Estimates, from a fitted model

For each compound: ML-estimated band gap [eV]; ML-estimated thermal conductivity λ [W/(m K)]; ML-estimated enthalpy of formation [eV/atom]
RbAg (Pm-3m, No. 221): 1.95 18.3 0.07
ZnCr<sub>2</sub>Pd<sub>2</sub>Se<sub>6</sub>S<sub>6</sub>: 0.91 2.92 -0.47
Zn<sub>0.78</sub>Mn<sub>0.22</sub>S: 3.46 5.4 -1.0
CuGa0.45In0.55Se2: 1.26 3.73 -0.55
Cr4Ti3O12: 2.20 3.85 -2.8
CdGa4Sb4Se: 0.80 4.79 -0.29
CeScS<sub>3</sub>: 1.31 1.45 -2.3
Ca<sub>2</sub>LuAlSe<sub>5</sub> (Cmc2<sub>1</sub>, No. 36): 2.77 1.04 -1.9
H<sub>6</sub>AuCO<sub>3</sub>F<sub>4</sub>: 3.77 0.96 -1.2
AgBi(VSe3)2: 0.41 0.64 -0.53
lead tetrabromide: 2.12 0.55 -0.56
NiW<sub>0.25</sub>Te<sub>0.75</sub>O<sub>4</sub>: 2.91 5.9 -1.4
MgSiO<sub>1.5</sub>S<sub>1.5</sub>: 5.29 4.59 -2.2
GeO<sub>1.8</sub>S<sub>0.2</sub>: 4.40 7.4 -1.8
Bi<sub>3</sub>BSO<sub>9</sub>: 3.31 1.26 -1.6
Cu<sub>2</sub>Zn<sub>0.89</sub>Cd<sub>0.11</sub>SnS<sub>4</sub> (I-4, No. 82): 1.50 3.81 -0.59